{"compound": "ZnIn₂O₄", "space_group": "#227", "system": "Cl-for-O substitution, in the growth limit that most favours this defect", "method": "ML-r²SCAN with HSE06 band edges", "remark": "further charges may be stable", "formation energy with Fermi level in mid gap [eV]": -0.45}
{"compound": "Hf₃BN₅", "space_group": "#121", "system": "antisite N on the B sublattice, in the growth limit that most favours this defect", "method": "ML-r²SCAN with HSE06 band edges", "remark": "further charges may be stable", "formation energy with Fermi level in mid gap [eV]": 4.74}
{"compound": "CaTa₂O₆", "space_group": "#60", "system": "H interstitial", "method": "an ML model of the study of a defect (r²SCAN, against HSE06's band edges)", "remark": "further charges may be stable", "defect's formation energy in mid-gap, under the growth that favours it [eV]": 0.35}
{"compound": "Cu2SiSeS2", "space_group": "Imm2", "system": "Fe on Cu's site, in the growth that favours it most", "method": "ML-r²SCAN with HSE06 band edges", "remark": "further charges may be stable", "formation energy with Fermi level in mid gap [eV]": 0.84}
{"compound": "CdSiAs2", "space_group": "I-42d", "system": "interstitial Ag", "method": "an ML model of the study of a defect (r²SCAN, against HSE06's band edges)", "remark": "further charges may be stable", "defect's formation energy in mid-gap, under the growth that favours it [eV]": 1.68}
{"compound": "Ba₃Al₂F₁₂", "space_group": "#58", "system": "S-for-F substitution, in the growth limit that most favours this defect", "method": "ML-r²SCAN with HSE06 band edges", "remark": "further charges may be stable", "formation energy with Fermi level in mid gap [eV]": 1.96}
{"compound": "Ca₅K₂P₆", "space_group": "#55", "system": "H interstitial, in the growth limit that most favours this defect", "method": "ML-r²SCAN with HSE06 band edges", "remark": "further charges may be stable", "formation energy with Fermi level in mid gap [eV]": 0.69}
{"compound": "chalcopyrite MgSnP₂", "system": "antisite P on the Mg sublattice, in the growth limit that most favours this defect", "method": "ML-r²SCAN+rVV10 with HSE06 band edges", "remark": "further charges may be stable", "formation energy with Fermi level in mid gap [eV]": 2.12}
{"compound": "SrCaSe₂", "space_group": "#129", "system": "Li-for-Sr substitution, in the growth limit that most favours this defect", "method": "ML-r²SCAN+rVV10 with HSE06 band edges", "remark": "further charges may be stable", "formation energy with Fermi level in mid gap [eV]": 0.17}
{"compound": "LuVO₄", "space_group": "#141", "system": "Au-for-Lu substitution, in the growth limit that most favours this defect", "method": "ML-r²SCAN with HSE06 band edges", "remark": "further charges may be stable", "formation energy with Fermi level in mid gap [eV]": 2.71}
{"compound": "SrCa(BO3)F", "space_group": "P-6", "system": "K on Sr's site, in the growth that favours it most", "method": "ML-r²SCAN with HSE06 band edges", "remark": "further charges may be stable", "formation energy with Fermi level in mid gap [eV]": -0.24}
{"compound": "MgHgTe2", "space_group": "I-42d", "system": "interstitial Fe", "method": "an ML model of the study of a defect (r²SCAN+rVV10, against HSE06's band edges)", "remark": "further charges may be stable", "defect's formation energy in mid-gap, under the growth that favours it [eV]": 1.52}
{"compound": "BaP8", "space_group": "P-1", "system": "Ge on P's site, in the growth that favours it most", "method": "ML-r²SCAN with HSE06 band edges", "remark": "further charges may be stable", "formation energy with Fermi level in mid gap [eV]": 0.59}
{"compound": "GaTa3N6", "space_group": "Ia-3", "system": "Ga vacancy, in the growth that favours it most", "method": "ML-r²SCAN with HSE06 band edges", "remark": "further charges may be stable", "formation energy with Fermi level in mid gap [eV]": 3.54}
{"compound": "Mg₂HfO₄", "space_group": "#12", "system": "Nb-for-Hf substitution, in the growth limit that most favours this defect", "method": "ML-r²SCAN with HSE06 band edges", "remark": "further charges may be stable", "formation energy with Fermi level in mid gap [eV]": 0.28}
{"compound": "La₂MgZnTe₅", "space_group": "#36", "system": "Ca-for-La substitution, in the growth limit that most favours this defect", "method": "ML-r²SCAN+rVV10 with HSE06 band edges", "remark": "further charges may be stable", "formation energy with Fermi level in mid gap [eV]": 0.36}
{"compound": "ZrO₂", "space_group": "#61", "system": "Nb-for-Zr substitution, in the growth limit that most favours this defect", "method": "ML-r²SCAN with HSE06 band edges", "remark": "further charges may be stable", "formation energy with Fermi level in mid gap [eV]": -0.15}
{"compound": "AlGeAs", "space_group": "#156", "system": "Mg-for-Al substitution, in the growth limit that most favours this defect", "method": "ML-r²SCAN+rVV10 with HSE06 band edges", "remark": "further charges may be stable", "formation energy with Fermi level in mid gap [eV]": 0.48}
{"compound": "Cd₃BeSe₄", "space_group": "#215", "system": "H interstitial, in the growth limit that most favours this defect", "method": "ML-r²SCAN+rVV10 with HSE06 band edges", "remark": "further charges may be stable", "formation energy with Fermi level in mid gap [eV]": 1.65}
{"compound": "Cd₄BeTe₅", "space_group": "#82", "system": "antisite Cd on the Te sublattice, in the growth limit that most favours this defect", "method": "ML-r²SCAN+rVV10 with HSE06 band edges", "remark": "further charges may be stable", "formation energy with Fermi level in mid gap [eV]": 2.15}
{"compound": "Be₂GeSe₄", "space_group": "#62", "system": "antisite Se on the Ge sublattice, in the growth limit that most favours this defect", "method": "ML-r²SCAN with HSE06 band edges", "remark": "further charges may be stable", "formation energy with Fermi level in mid gap [eV]": 1.84}
{"compound": "CaClF", "space_group": "#129", "system": "native Ca interstitial, in the growth limit that most favours this defect", "method": "ML-r²SCAN with HSE06 band edges", "remark": "further charges may be stable", "formation energy with Fermi level in mid gap [eV]": 1.85}
{"compound": "BaMg3TiN4", "space_group": "Cm", "system": "N vacancy, in the growth that favours it most", "method": "ML-r²SCAN with HSE06 band edges", "remark": "further charges may be stable", "formation energy with Fermi level in mid gap [eV]": 0.79}
{"compound": "WO(P₂O₇)", "space_group": "#12", "system": "H interstitial, in the growth limit that most favours this defect", "method": "ML-r²SCAN+rVV10 with HSE06 band edges", "remark": "further charges may be stable", "formation energy with Fermi level in mid gap [eV]": -0.56}